Estimated by a model fitted to DFT

Calculations on Mn(i)(+2) in BAs (zinc-blende) with ML-r2SCAN yield a hopping barrier for long-range diffusion of 1.87 eV.

With estimated HSE06, we obtain for the first-neighbour pair formed by the N-on-O substitution and B at a site normally held by Zn in InGaZnO4 in P2/m (an ordered alloy) (remark: shallow levels aren't counted) a +1/0 charge-state transition energy above the VBM of 1.45 eV.

With surrogate HSE06, we obtain for a Zr_Ge substitution beside a Te atom occupying an O site in quartz-type GeO2 a binding energy associated with Te_O(0) + Zr_Ge(0) → Te_O–Zr_Ge(0) of 0.2 eV.

With ML-estimated HSE06, we obtain for substitutional Cu on the Sn sublattice next to Zn replacing a Sn atom in rutile SnO2 (remark: shallow levels aren't counted) a 0/-1 level, VBM-referenced of 0.94 eV.

With ML-predicted HSE06, we obtain for a nearest-neighbor pair of interstitial O and substitutional Be on the Hf sublattice in ferroelectric orthorhombic HfO2 a binding energy (positive if they attract) (Be_Hf(-2) + O_i(0) → Be_Hf–O_i(-2)) of 0.95 eV.

With surrogate HSE06, we obtain for the nearest-neighbour pair of an interstitial Fe atom and Zn occupying one Zr site in HfZrO4 in Pc (an ordered alloy) (remark: shallow levels aren't counted) a 0/-1 level, VBM-referenced of 3.07 eV.

With estimated HSE06, we obtain for the H_Si–V_Si complex in the 0 charge state in silicon a migration energy of 1.58 eV.

With estimated HSE06, we obtain for the As_S-Ti_Zn pair in zinc-blende ZnS in F-43m (remark: shallow levels aren't counted) a E(0/-1) − E_VBM of 2.75 eV.

Calculations on Al on C moving with a neighbouring V_C in TaC (rock-salt) with estimated r2SCAN yield a migration barrier of 4.42 eV.

Calculations on interstitial Co next to interstitial N in 4H-SiC with ML-HSE06 (remark: shallow levels aren't counted) yield a location of ε(+2/+1) above the valence band edge of 0.44 eV.

With ML-predicted HSE06, we obtain for the first-neighbour pair formed by the Ga-on-O substitution and the P-on-Sn substitution in α-SnO in P4/nmm a pair binding energy for a Fermi level at mid-gap of 1.76 eV.

With surrogate HSE06, we obtain for the Ga_O-V_O pair in bixbyite In2O3 a binding energy (positive if they attract) (Ga_O(+5) + v_O(+2) → Ga_O–v_O(+7)) of -2.12 eV.

Calculations on the 1NN complex of the Mg-on-Al substitution with interstitial Li in α-Al2O3 in R-3c with ML-predicted HSE06 (remark: shallow levels aren't counted) yield a ε(0/-2) − E_V of 8.02 eV.

Calculations on the Be_Zr-Mn_i complex in monoclinic ZrO2 with ML-predicted HSE06 (remark: shallow levels aren't counted) yield a transition level for +1/0 relative to the VBM of 2.61 eV.

With ML-predicted HSE06, we obtain for the nearest-neighbour configuration of a single Zr atom replacing B and Zr occupying one B site in BN in F-43m (remark: shallow levels aren't counted) a ε(+2/+1) referenced to the valence band edge of 3.42 eV.

Calculations on migration of interstitial Na in GaP in F-43m (zinc-blende, charge +1) with ML-predicted r2SCAN yield a migration barrier of 1.07 eV.